Estimates from a network trained on simulations

formula & space group & system & theory & E_ads(H) from RPBE [eV] \\
\hline
GeAs2Se5 & P2 & (10-1) surface & ML-RPBE & 0.6 \\
Pd15Si4 & P2/m & (30-1) surface & ML-RPBE & -0.3 \\